# A fitted model's guesses (not simulated directly)

| formula | method | result |
|---|---|---|
| AlAs0.3125P0.5Sb0.1875/InGaP (In content 50%) interface (substrate: Si0.40625Ge0.59375(001)) | ML-HSE06 + SOC | estimated band gap Eg of AlAs0.3125P0.5Sb0.1875 1.53 eV |
| GaP/AlSb interface (substrate: GaSb(001)) | ML-HSE06 + SOC | estimated band gap Eg of GaP 0.311 eV |
| In0.25Al0.75As0.125P0.875/GaAs0.875Sb0.125 on InP(001) | ML-HSE06 + SOC | estimated band gap Eg of In0.25Al0.75As0.125P0.875 1.64 eV |
| SiGe (Ge content 87.5%)/Ge interface (substrate: Si0.75Ge0.25(001)) | ML-HSE06 + SOC | estimated band gap Eg of Si0.125Ge0.875 0.65 eV |
| GaAs0.9375P0.0625/GaAs0.3125P0.6875 on GaAs(001) | ML-HSE06 + SOC | estimated band gap Eg of GaAs0.9375P0.0625 1.35 eV |
| AlPSb (Sb content 87.5%)/In0.25Al0.25Ga0.5As0.5625Sb0.4375 interface (substrate: In0.25Al0.75As(001)) | ML-HSE06 + SOC | estimated band gap Eg of AlP0.125Sb0.875 1.00 eV |
| AlAsP (P content 12.5%)/AlGaP (Al content 31.25%) interface (substrate: AlP0.8125Sb0.1875(001)) | ML-HSE06 + SOC | estimated band gap Eg of AlAs0.875P0.125 1.93 eV |
| In0.0625Al0.9375N/GaP on Al0.75Ga0.25N(0001) | ML-HSE06 + SOC | estimated band gap Eg of In0.0625Al0.9375N 4.36 eV |
| ZnCdTe (Zn content 25%)/Hg0.25Cd0.75S0.0625Te0.9375 interface (substrate: CdTe(001)) | ML-HSE06 + SOC | estimated band gap Eg of Zn0.25Cd0.75Te 1.28 eV |
| AlPSb (Sb content 37.5%)/GaAs interface (substrate: MgS(001)) | ML-HSE06 + SOC | estimated band gap Eg of AlP0.625Sb0.375 1.24 eV |
| InGaP (In content 31.25%)/AlAs interface (substrate: GaAs0.8125Sb0.1875(110)) | ML-HSE06 + SOC | estimated band gap Eg of In0.3125Ga0.6875P 1.59 eV |
| Al0.5Ga0.5As0.9375Sb0.0625/AlGaAs (Al content 56.25%) interface (substrate: AlAs0.625Sb0.375(110)) | ML-HSE06 + SOC | estimated band gap Eg of Al0.5Ga0.5As0.9375Sb0.0625 1.27 eV |
| GaAsSb (Sb content 75%)/InP interface (substrate: InP(001)) | ML-HSE06 + SOC | estimated band gap Eg of GaAs0.25Sb0.75 0.64 eV |
| InPSb (Sb content 43.75%)/In0.8125Al0.1875P0.625Sb0.375 interface (substrate: InP(001)) | ML-HSE06 + SOC | estimated band gap Eg of InP0.5625Sb0.4375 0.533 eV |
| CdTe/InAsP (P content 62.5%) interface (substrate: InP(001)) | ML-HSE06 + SOC | estimated band gap Eg of CdTe 0.85 eV |
| In0.9375Al0.0625As0.875Sb0.125/In0.375Al0.625As0.5Sb0.5 on In0.25Al0.75As(001) | ML-HSE06 + SOC | estimated band gap Eg of In0.9375Al0.0625As0.875Sb0.125 0.274 eV |
| In0.25Al0.75As0.5P0.5/AlP interface (substrate: AlAs(001)) | ML-HSE06 + SOC | estimated band gap Eg of In0.25Al0.75As0.5P0.5 2.03 eV |
| SiGe (Ge content 53.125%)/SiGe (Ge content 68.75%) interface (substrate: Si0.75Ge0.25(001)) | ML-HSE06 + SOC | estimated band gap Eg of Si0.46875Ge0.53125 0.88 eV |
| Si/In0.5Al0.4375Ga0.0625P interface (substrate: GaAs(001)) | ML-HSE06 + SOC | estimated band gap Eg of Si 0.78 eV |
| Zn0.625Mg0.375S0.125Se0.875/Cd0.125Mg0.875Se0.4375Te0.5625 interface (substrate: GaAs(001)) | ML-HSE06 + SOC | estimated band gap Eg of Zn0.625Mg0.375S0.125Se0.875 2.75 eV |
| InAsSb (Sb content 6.25%)/Zn0.125Cd0.1875Mg0.6875Se interface (substrate: InAs0.875P0.125(001)) | ML-HSE06 + SOC | estimated band gap Eg of InAs0.9375Sb0.0625 0.218 eV |
| GaAs0.625Sb0.375/In0.1875Ga0.8125As0.9375Sb0.0625 on InP(001) | ML-HSE06 + SOC | estimated band gap Eg of GaAs0.625Sb0.375 0.63 eV |
| InGaP (In content 50%)/AlGaAs (Al content 12.5%) interface (substrate: Ge0.875Sn0.125(110)) | ML-HSE06 + SOC | estimated band gap Eg of In0.5Ga0.5P 1.59 eV |
| Ge/In0.75Ga0.25As0.5P0.5 interface (substrate: MgS0.9375Te0.0625(110)) | ML-HSE06 + SOC | estimated band gap Eg of Ge 0.476 eV |